Values estimated by a neural network for materials that may not exist.

ML-r2SCAN+rVV10 run on Na5Ca2N (P-3m1) finished: formation energy from the elements = -0.31 eV per atom
ML-r²SCAN run on La4ZnSn3 intermetallic (Pmm2) finished: formation energy from the elements = -0.78 eV per atom
ML-r²SCAN run on Ca2SrAuN (calcium strontium gold nitride) (P4/mmm) finished: formation energy from the elements = -0.76 eV per atom
ML-r2SCAN+rVV10 run on LaSn3As4 (lanthanum tin arsenide) (P-43m) finished: formation energy from the elements = -0.34 eV per atom